Output of a DFT surrogate for materials that may not exist:

[ML-DFT-r2SCAN] largely disordered W3Be/a-HfO2 interface (remark: a learned potential made the glass; this method failed a lab check): effective work function of the metal on the dielectric = 3.9 eV